Approximate values: calculated results with some random noise added.

The approximate r2SCAN (VASP, relaxed) value of the shift of the electron barrier for P substituting for Si in plane 3 (site 4, 4 Si neighbors) at the a-Ti₀.₅₀Si₀.₅₀/Si interface, sample 17 is about -0.29 eV.
Approximate r2SCAN meta-GGA predicts the segregation energy (from the interior of Si) for As_Ge or As_Si at the Si₀.₅Ge₀.₅/Si(111) interface (0.65×10¹⁴ per cm²) (remark: the alloy is an ordered stand-in) to be 0.0 eV.
What does approximate HSE06 hybrid DFT give for the binding energy (positive if they attract) (Zr_Si(0) + Zr_Si(0) → Zr_Si–Zr_Si(0)) of substitutional zirconium on the silicon site adjacent to substitutional zirconium on the silicon site (Zr_Si–Zr_Si) in alpha-quartz silica? -0.4 eV.
The approximate r2SCAN meta-GGA top of the highest hop in which the guest moves for diffusion of the Sn_Si-V_Si complex in silicon carbide (F4̄3m, cubic, 3C, q=+1, unpaired electrons: 1) is about 6.3 eV.
This section concerns substitutional phosphorus on the nitrogen site adjacent to substitutional phosphorus on the nitrogen site (P_N–P_N) in gallium nitride, whose transition level below conduction band (+2/0) in approximate HSE06 hybrid DFT is 2.38 eV.
Modelling the cubic ZrB₁₂(100)/tetragonal SnO(001) interface (remark: this method failed a lab check: a barrier's change between two metals on one substrate) with approximate r2SCAN+rVV10 with HSE06 band edges, one finds that the hole barrier is about 0.5 eV.
For P42/mnm SnO2(110) on P42/mbc PdSe(110), the valence offset (film less substrate) at the approximate r2SCAN+rVV10 with HSE06 band edges level of theory is about -2.3 eV.
For substitutional zirconium on the scandium site adjacent to substitutional zirconium on the scandium site (Zr_Sc–Zr_Sc) in cubic scandium oxide (Ia3̄, cubic), we find the approximate HSE06 hybrid DFT binding energy (positive if they attract) (between neutral defects) to be 0.44 eV.
